Properties predicted by machine learning for materials that may not exist (not first-principles results)

Na2Cu2TeSe5 (space group R-3m), (10-11) surface
functional: ML-r2SCAN+rVV10
electron work function: 4.85 eV

NdCrOSe2 (space group C2/m)
functional: ML-r2SCAN+rVV10
E_form: -2.10 eV atom⁻¹